Within ML-r2SCAN+U, FeMnNiO4 (space group Imma) is found to have a CBM effective mass of 1.21 m_0.
In2Sr3Ti2Zn8Zr5 (space group P-6) was studied in ML-DFT-r2SCAN, where its modulus of elasticity in shear equals 35.5 GPa.
AuB2Ti4 (space group Cmcm) was studied in ML-DFT-r2SCAN, where its modulus of elasticity in shear equals 98 GPa.
Within ML-DFT-r2SCAN, CsBe4(BO3)3 (space group Pnma) is found to have a modulus of elasticity in shear of 48.5 GPa.
Within ML-r2SCAN+rVV10, glassy In0.43Zn0.23Al0.22Ga0.12O1.385 (remark: a learned potential made the glass) is found to have a modulus of elasticity of 109 GPa.
Mg2NiSc3 (space group Pca2_1) was studied in ML-DFT-r2SCAN, where its ΔEf equals -0.14 eV atom⁻¹.
Within ML-DFT-r2SCAN, magnesium metasilicate (space group R-3) is found to have a CBM effective mass of 0.41 m_0.
glassy Zn0.78Hf0.18Sn0.04O1.22 was studied in ML-r2SCAN+rVV10 (remark: a learned potential made the glass), where its ρ equals 6.57 g cm⁻³.